KRbNa₂Ce₂F₁₂ (P4/mmm)
functional: ML-r2SCAN
r2SCAN gap without the coupling: 3.2 eV

Ba5N2Se2 (C2/m)
functional: ML-r2SCAN
r2SCAN gap without the coupling: 1.1 eV

Sr₂CaSb₂ (Ibam)
functional: ML-r2SCAN
r2SCAN gap without the coupling: 1.2 eV

ZrF₄ (P2₁/c)
functional: ML-r2SCAN
r2SCAN gap without the coupling: 6.2 eV

LaCeN₂Cl (P2₁/m)
functional: ML-r2SCAN
r2SCAN gap without the coupling: 1.7 eV

ZnP4H2C8Br6Cl4 (Cmcm)
functional: ML-r2SCAN
r2SCAN gap without the coupling: 3.1 eV

LuTiF₇ (P2₁2₁2)
functional: ML-r2SCAN
r2SCAN gap without the coupling: 4.6 eV

GaSiO₃ (P3̄1m)
functional: ML-r2SCAN
r2SCAN gap without the coupling: 4.6 eV

Bi₄V₂O₁₁ (Cm)
functional: ML-r2SCAN
r2SCAN gap without the coupling: 2.7 eV

Na₆IBr₅ (C2/m)
functional: ML-r2SCAN
r2SCAN gap without the coupling: 4.8 eV

Tl2InBr3Cl6 (R-3c)
functional: ML-r2SCAN
r2SCAN gap without the coupling: 1.8 eV

C₁₂H₃₂S₂Si₄ (Pm)
functional: ML-r2SCAN
r2SCAN gap without the coupling: 4.8 eV

In₁₆H₁₅N₃Te₂ (Cc)
functional: ML-r2SCAN
r2SCAN gap without the coupling: 1.0 eV

C₁₈H₁₄F₄I₂N₄ (P1)
functional: ML-r2SCAN
r2SCAN gap without the coupling: 3.4 eV

Ca₃Cd₂Cu₂Sb₄ (Cmc2₁)
functional: ML-r2SCAN
r2SCAN gap without the coupling: 0.3 eV

Li₂GeF₆ (C2/c)
functional: ML-r2SCAN
r2SCAN gap without the coupling: 6.9 eV

K₂Na₄Ti₂O₇ (P2₁)
functional: ML-r2SCAN
r2SCAN gap without the coupling: 4.2 eV

GeSi₂Se₆ (P1)
functional: ML-r2SCAN
r2SCAN gap without the coupling: 1.8 eV

Si18H18N8Pd (P-1)
functional: ML-r2SCAN
r2SCAN gap without the coupling: 1.9 eV

OsIrSiP3 (Pm)
functional: ML-r2SCAN
r2SCAN gap without the coupling: 0.7 eV

Tl3Sr2PaS6 (C2/m)
functional: ML-r2SCAN
r2SCAN gap without the coupling: 1.8 eV

Rb₂CrB₆S₄O (Pc)
functional: ML-r2SCAN
r2SCAN gap without the coupling: 1.1 eV

C₁₀H₉FO₂ (P1̄)
functional: ML-r2SCAN
r2SCAN gap without the coupling: 3.3 eV

RbNaTlSb (R3m)
functional: ML-r2SCAN
r2SCAN gap without the coupling: 0.9 eV

C₁₂H₁₃N₃O₄S (P1̄)
functional: ML-r2SCAN
r2SCAN gap without the coupling: 2.2 eV

LaNbRh₂Bi₂ (Pmn2₁)
functional: ML-r2SCAN
r2SCAN gap without the coupling: 0.7 eV

NbSbO₄ (Cc)
functional: ML-r2SCAN
r2SCAN gap without the coupling: 2.8 eV

BeAl₄S₇ (C2/m)
functional: ML-r2SCAN
r2SCAN gap without the coupling: 2.3 eV

Fr2CsSbBr6 (Fm-3m)
functional: ML-r2SCAN
r2SCAN gap without the coupling: 3.2 eV

Eu2WO6 (I41/acd)
functional: ML-r2SCAN
r2SCAN gap without the coupling: 0.7 eV

C₈H₈Cl₄N₄Zn (Cmcm)
functional: ML-r2SCAN
r2SCAN gap without the coupling: 3.0 eV

BiInSn2S5 (Cmc21)
functional: ML-r2SCAN
r2SCAN gap without the coupling: 1.3 eV